Calculated results with some random noise added

Formula & Space group & System & Functional & Remark & Result \\
\hline
4H-SiC & P63mc & complex of the B_Si substitutional defect and the Be-on-Si substitution at nearest-neighbour separation & approximate HSE06 & - & transition level above valence band (0/-1) -0.04 eV \\
beta-Ga2O3 & - & substitutional Hf on the Ga site directly beside one S atom in place of a host O atom & approximate HSE06 & - & E(+3/+1) − E_VBM 0.83 eV \\
Al & Fm-3m & Ag on Al moving with a neighbouring V_Al, fcc & approximate r2SCAN & - & long-range migration barrier (in all three dimensions) 0.72 eV \\
monoclinic HfO2 & P21/c & 1NN complex of W occupying one Hf site with Sc on the Hf sublattice & approximate HSE06 & - & 0/-1 level, VBM-referenced 3.29 eV \\
HfZrO4 & Pc & F_O-La_Hf complex, an ordered alloy & approximate HSE06 & the host may rearrange around F_O–La_Hf(+2) & transition level above valence band (+2/+1) 0.29 eV \\
wurtzite GaN & P63mc & substitutional Mn on the Ga site next to the Cd-on-Ga substitution & approximate HSE06 & - & thermodynamic charge transition level (0/-1) from the valence band 0.8 eV \\
wurtzite AlN & P63mc & B on the Al site & approximate HSE06 & - & transition level below conduction band (+1/0) 5.36 eV \\
ZrSiO4 & I41/amd & interstitial Ar atom, q = 0, zircon-type & approximate r2SCAN & In r2SCAN a form with the displaced host atom further from the guest, or the host further rearranged, lies up to 0.2 eV below the lowest compact form & migration energy (along [0 0 1]) 0.49 eV \\
BN & F-43m & C substituting for N next to a H_i interstitial & approximate HSE06 & - & binding energy (positive if they attract) (C_N(-1) + H_i(-1) → C_N–H_i(-2)) -0.64 eV \\
diamond cubic Si & Fd-3m & As on Si's site next to interstitial O & approximate HSE06 & - & binding energy in the neutral charge state 0.37 eV \\
beta-Si3N4 & P63/m & Al on Si's site next to Si on N's site & approximate HSE06 & - & (0/-2) level measured from the valence band maximum 3.68 eV \\
ZrO2 & P21/c & migration of interstitial Ru, monoclinic, charge +1, unpaired electrons: 1 & approximate r2SCAN & - & diffusion barrier (within the (1 0 0) plane) 2.48 eV \\
zinc-blende GaSb & - & zinc at a gallium site beside beryllium on the gallium site & approximate HSE06 & - & binding energy, neutral complex from neutral partners -0.34 eV \\
zinc-blende GaP & - & N-on-P substitution adjacent to the Si_Ga substitutional defect & approximate HSE06 & - & binding energy (positive if they attract) (N_P(0) + Si_Ga(+1) + 2 e⁻ → N_P–Si_Ga(-1)) 0.62 eV \\
zircon-type HfSiO4 & - & complex of Al replacing a Si atom and Si at a Hf site & approximate HSE06 & Al_Si–Si_Hf can rearrange into a lower defect & binding energy for Al_Si(-1) + Si_Hf(-1) → Al_Si–Si_Hf(-2) 0.08 eV \\
Si2N2O & Cmc21 & V_O-V_Si complex & approximate HSE06 & - & (-1/-2) level measured from the valence band maximum 3.04 eV \\
bixbyite In2O3 & - & Sn on In's site next to a vacancy of In & approximate HSE06 & - & binding energy when E_F lies at the conduction band's bottom 1.32 eV \\
wurtzite BeO & - & complex of a single H interstitial and one H atom in an interstitial position at nearest-neighbour separation & approximate HSE06 & - & ε(+2/0) − E_V 3.68 eV \\
zinc-blende GaAs & F-43m & Mg_Ga-V_As complex & approximate HSE06 & v_As can rearrange into a lower defect & binding energy (positive if they attract) (Mg_Ga(-1) + v_As(0) → Mg_Ga–v_As(-1)) 0.96 eV \\
corundum (Al2O3) & - & single Y atom replacing Al adjacent to Ti occupying one Al site & approximate HSE06 & - & binding energy (positive if they attract) (Ti_Al(+1) + Y_Al(+1) → Ti_Al–Y_Al(+2)) -0.27 eV \\
tetragonal rutile SnO2 & - & complex of the Sn vacancy and a H_i interstitial & approximate HSE06 & the host may rearrange around v_Sn–H_i(0); v_Sn–H_i can rearrange into a lower defect; v_Sn(0) can rearrange into a lower defect; the host may rearrange around v_Sn(0); v_Sn can rearrange into a lower defect & charge-neutral pair binding energy 3.07 eV \\
α-quartz SiO2 & P3221 & Ga on the Si site next to substitutional Sn on the Si sublattice & approximate HSE06 & the host may rearrange around Ga_Si–Sn_Si(+1) & ε(+1/0) − E_V 0.36 eV \\